Estimates, from a fitted model

ML-estimated highest phonon frequency [cm⁻¹]
sodium chromium selenide Na<sub>4</sub>CrSe<sub>4</sub> 300
NaSmSe<sub>2</sub>O<sub>8</sub> 910
MgHBr0.3Cl0.7 1400
Te<sub>6</sub>AsP<sub>3</sub> 400
lithium indium oxide LiIn<sub>5</sub>O<sub>8</sub> 660
BaCuC2 (space group P4/mmm) 1800
thallium cadmium selenide Tl<sub>2</sub>CdSe<sub>2</sub> 160
ZrAsTe 250
AuAsSe 260
GeCl 330
yttrium holmium sulfide YHoS<sub>3</sub> 340
Re<sub>3</sub>Se<sub>7</sub>F<sub>7</sub> 510
europium pyrosilicate (space group No. 227) 830
NbAsS 390
BiH3 2400
K2MnH9 2000